Estimates from a network trained on simulations for real and hypothetical materials (not first-principles results):

crystal  method  remark  result
melt-quenched amorphous Zn0.77Nb0.23O0.5N0.56  ML-r²SCAN+rVV10  a learned potential made the glass  ΔE_f -1.17 eV atom⁻¹
CaHCl(001) [P4/nmm]/AlGaAs2(100) [P-4m2] [zincblende (110)] stack, fit 2  ML-r²SCAN+rVV10  this method failed a lab check  work of separation (WoS) 0.22 J m-2